Estimates from a network trained on simulations for known or invented materials (not calculations)

| Crystal | Theory | Remark | ε(0) |
|---|---|---|---|
| amorphous Si73Zr15As12 oxide | ML-r2SCAN meta-GGA | a learned potential made the glass | 5.28 |
| amorphous Zr57P36Mo7 oxide | ML-r2SCAN meta-GGA | a learned potential made the glass | 13.0 |
| amorphous (Al2O3)0.227(ZrO2)0.38(HfO2)0.245(SiO2)0.147 | ML-r2SCAN meta-GGA | a learned potential made the glass | 14.2 |
| amorphous Ga2O3–Al2O3 (71 mol% Ga2O3, 29 mol% Al2O3) | ML-r2SCAN meta-GGA | a learned potential made the glass | 10.5 |
| amorphous (TiO2)0.751(ZrO2)0.19(Sc2O3)0.058 | ML-r2SCAN meta-GGA | a learned potential made the glass | 28.6 |
| amorphous (Al2O3)0.513(Lu2O3)0.168(HfO2)0.235(SiO2)0.084 | ML-r2SCAN meta-GGA | a learned potential made the glass | 10.8 |
| amorphous (TiO2)0.751(GeO2)0.234(Al2O3)0.015 | ML-r2SCAN meta-GGA | a learned potential made the glass | 20.6 |
| amorphous Mo65Y30Ti5 oxynitride with 45% N | ML-r2SCAN meta-GGA | a learned potential made the glass | 22.5 |
| amorphous Ge10As51Te39 (at.%) | ML-r2SCAN meta-GGA | a learned potential made the glass | 20.4 |
| amorphous B72H28 (density 1.820 g/cm³) | ML-r2SCAN meta-GGA | a learned potential made the glass | 9.6 |
| amorphous (Al2O3)0.587(PbO)0.413 | ML-r2SCAN meta-GGA | a learned potential made the glass | 11.5 |
| amorphous In62Sn22Mo16 oxide | ML-r2SCAN meta-GGA | a learned potential made the glass | 16.5 |
| amorphous Si56N39O5 (at.%, density 2.386 g/cm³) | ML-r2SCAN meta-GGA | a learned potential made the glass | 10.1 |
| amorphous La71Ga29 oxide | ML-r2SCAN meta-GGA | a learned potential made the glass | 22.1 |
| amorphous Ge3Te52S45 (at.%) | ML-r2SCAN meta-GGA | a learned potential made the glass | 23.0 |
| amorphous Nb36Pb34Hf30 oxide | ML-r2SCAN meta-GGA | a learned potential made the glass | 21.7 |
| amorphous Nb54Si26Y20 oxide | ML-r2SCAN meta-GGA | a learned potential made the glass | 15.1 |
| amorphous Hf0.83Si0.11Zr0.06ON0.67 | ML-r2SCAN meta-GGA | a learned potential made the glass | 22.1 |
| amorphous Au82Si18 oxide | ML-r2SCAN meta-GGA | a learned potential made the glass | 12.3 |
| amorphous Al54Si27Nb19 oxide | ML-r2SCAN meta-GGA | a learned potential made the glass | 8.4 |
| amorphous Zn60In27Co10Nb3 oxide | ML-r2SCAN meta-GGA | a learned potential made the glass | 14.7 |
| amorphous Ag20Si10Sb22Te48 (at.%) | ML-r2SCAN meta-GGA | a learned potential made the glass | 29.9 |
| amorphous (SiO2)0.51(MgO)0.29(WO3)0.2 | ML-r2SCAN meta-GGA | a learned potential made the glass | 6.49 |
| amorphous (Nb2O5)0.429(HfO2)0.571 | ML-r2SCAN meta-GGA | a learned potential made the glass | 20.4 |
| amorphous Sb35Te42Se23 (at.%) | ML-r2SCAN meta-GGA | a learned potential made the glass | 40.9 |
| amorphous Ge17Sb15Te45Se23 (at.%) | ML-r2SCAN meta-GGA | a learned potential made the glass | 24.6 |
| amorphous (TeO2)0.71(La2O3)0.29 | ML-r2SCAN meta-GGA | a learned potential made the glass | 17.9 |
| amorphous (TiO2)0.6(La2O3)0.111(MgO)0.211(HfO2)0.078 | ML-r2SCAN meta-GGA | a learned potential made the glass | 23.8 |
| amorphous (SnO2)0.723(SiO2)0.213(Ga2O3)0.064 | ML-r2SCAN meta-GGA | a learned potential made the glass | 12.0 |
| amorphous Si0.67Al0.33O0.92N0.61 | ML-r2SCAN meta-GGA | a learned potential made the glass | 7.12 |
| amorphous HfO2–TiO2–ZrO2 (71 mol% HfO2, 19 mol% TiO2, 10 mol% ZrO2) | ML-r2SCAN meta-GGA | a learned potential made the glass | 21.2 |
| amorphous (WO3)0.59(HfO2)0.32(SiO2)0.09 | ML-r2SCAN meta-GGA | a learned potential made the glass | 10.2 |